Machine-learning estimates, not calculations

Calculations on the Ti_La-V_O associate in hexagonal lanthana with ML-estimated HSE06 hybrid DFT yield a binding energy (positive if they attract) (Ti_La(+1) + v_O(+2) → Ti_La–v_O(+3)) of 0.43 eV. Calculations on the Te_O-Zn_Ga associate in monoclinic gallium(III) oxide with surrogate HSE06 hybrid DFT yield a binding energy (positive if they attract) (between neutral defects) of 1.44 eV.